Machine-learning estimates, not calculations

Q: What does surrogate HSE06 give for Si on Hf's site next to interstitial K in o-HfO2 (space group Pca21)?
A: The complex binding energy with E_F at the conduction band's bottom is 0.36 eV.

Q: What does estimated HSE06 give for a nearest-neighbor pair of a F_i interstitial and substitutional Cd on the Ge sublattice in quartz-type GeO2 (remark: shallow levels aren't counted)?
A: The 0/-1 transition level relative to the CBM (downward) is 3.78 eV.

Task: estimate the ML-HSE06 result for a complex of a Hf_In substitution and substitutional niobium on the zinc sublattice in InGaZnO4 (space group P2/m) (an ordered alloy) (remark: shallow levels aren't counted).
Answer: ε(+3/+2) − E_V 2.34 eV

Task: estimate the ML-predicted HSE06 result for migration of interstitial oxygen in SiC (space group F-43m) (3C, charge -2).
Answer: migration barrier 2.62 eV

Q: What does ML-HSE06 give for the N_i defect immediately neighbouring one Ni atom in an interstitial position in cubic diamond (C) (remark: shallow levels aren't counted)?
A: The transition level above valence band (0/-1) is 3.62 eV.

Task: estimate the ML-estimated HSE06 result for beryllium substituting for germanium next to sulfur at a germanium site in germanium.
Answer: charge-neutral pair binding energy 2.16 eV

Task: estimate the ML-predicted HSE06 result for P on N's site next to interstitial Ni in wurtzite AlN (space group P63mc).
Answer: energy released by the reaction P_N(0) + Ni_i(+2) → P_N–Ni_i(+2) 0.66 eV

Q: What does ML-HSE06 give for C on O's site next to Y on Be's site in wurtzite BeO (space group P63mc)?
A: The fixed-charge binding energy for C_O(+1) + Y_Be(+1) → C_O–Y_Be(+2) is 0.73 eV.

Task: estimate the surrogate HSE06 result for tungsten replacing a gallium atom paired with the gallium vacancy in monoclinic Ga2O3.
Answer: binding energy (positive if they attract) (W_Ga(+3) + v_Ga(-1) → W_Ga–v_Ga(+2)) 2 eV

Q: What does ML-HSE06 give for a nearest-neighbor pair of a Co interstitial and an O_Si substitution in diamond cubic Si?
A: The pair binding energy (O_Si(0) + Co_i(+1) → O_Si–Co_i(+1)) is 1.12 eV.

Task: estimate the ML-estimated HSE06 result for the Sr_Hf-O_i complex in Hf0.5Zr0.5O2 in hafnia's polar orthorhombic form, with Hf and Zr in alternate (001) planes.
Answer: binding energy (positive if they attract) (Sr_Hf(0) + O_i(0) → Sr_Hf–O_i(0)) 1.46 eV

Q: What does ML-HSE06 give for a nearest-neighbor pair of substitutional sulfur on the oxygen sublattice and manganese on the indium site in bixbyite In2O3 (remark: shallow levels aren't counted)?
A: The +2/0 level relative to the VBM is 1.74 eV.

Task: estimate the ML-estimated HSE06 result for Mg on Al's site next to P on O's site in α-Al2O3 (space group R-3c).
Answer: fixed-charge binding energy for Mg_Al(-1) + P_O(+3) → Mg_Al–P_O(+2) 1.81 eV

Q: What does surrogate HSE06 give for a nearest-neighbor pair of a H_i interstitial and Y on the Zn site in wurtzite ZnO (space group P63mc)?
A: The binding energy (positive if they attract) (Y_Zn(+1) + H_i(+1) + 2 e⁻ → Y_Zn–H_i(0)) is -0.24 eV.

Task: estimate the surrogate HSE06 result for As on Ga's site next to Mo on Ga's site in ZB GaAs.
Answer: E_B (neutral) 0.34 eV

Task: estimate the ML-estimated HSE06 result for a C_N substitution next to Re replacing a Ga atom in wurtzite GaN.
Answer: binding energy evaluated at mid-gap 1.74 eV

Task: estimate the ML-HSE06 result for a nearest-neighbor pair of Y substituting for Si and Y on the Si site in β-Si3N4 (remark: shallow levels aren't counted).
Answer: depth of the 0/-1 level below the CBM 4.82 eV

Q: What does estimated HSE06 give for the Mg_Zr-Si_O complex in monoclinic ZrO2 (space group P21/c)?
A: The stabilization energy of the pair in Mg_Zr(-2) + Si_O(+4) → Mg_Zr–Si_O(+2) is 3.38 eV.

Q: What does ML-estimated HSE06 give for C on Mg's site next to Sb on Mg's site in rock-salt MgO (remark: shallow levels aren't counted)?
A: The energy of the -2/-3 transition below the conduction band bottom is 0.58 eV.

Task: estimate the ML-predicted HSE06 result for a Cl atom at an interstitial site beside a vacancy on the S site in 2H-MoS2 (remark: shallow levels aren't counted).
Answer: ε(+1/0) above the valence band maximum 0.15 eV

Task: estimate the ML-HSE06 result for the Cu interstitial with N occupying one O site as its nearest neighbour in α-quartz SiO2.
Answer: binding energy of the neutral pair 4.74 eV

Q: What does ML-estimated r2SCAN give for Cu migration by the interstitial mechanism in CaF2 (space group Fm-3m) (fluorite-type, charge 0)?
A: The rate-limiting migration barrier is 1.17 eV.

Q: What does ML-estimated r2SCAN give for the Ag_N–V_N complex in TiN (rock-salt)?
A: The migration barrier is 3.61 eV.

Task: estimate the surrogate HSE06 result for the +2 state of interstitially diffusing Zr in YF3 (orthorhombic).
Answer: migration barrier 1.75 eV

Task: estimate the ML-predicted HSE06 result for the 1NN complex of an extra Co atom between lattice sites with In occupying one B site in hexagonal BN (remark: shallow levels aren't counted).
Answer: 0/-1 ionization level above the VBM 4.22 eV